Estimated by a model fitted to DFT

When B27-TiB(001) deposited on cubic GeTe(111) is calculated with surrogate r²SCAN+rVV10 (remark: this method failed a lab check: work of separation), the work of separation is 2.3 J/m².
When trigonal MgI2(0001) deposited on rhombohedral NdAlO3(10-11) is calculated with surrogate r²SCAN+rVV10, the work of separation is 0.3 J/m².
We ran surrogate r²SCAN+rVV10 on orthorhombic Cu2GeTe3(010) deposited on tetragonal CuMnAs(100) and found that its work of separation is 1.1 J/m².
We ran surrogate r²SCAN+rVV10 on Heusler Co2FeGa(100) deposited on orthorhombic SrZrO3(101) (remark: this method failed a lab check: work of separation) and found that its work of separation is 2.2 J/m².